Output of a DFT surrogate for real and hypothetical materials.

Crystal & Symmetry & System & Method & Surface energy [J/m2] \\
\hline
TiN3 & Pmmn & (201) surface & ML-DFT-r2SCAN & 0.52 \\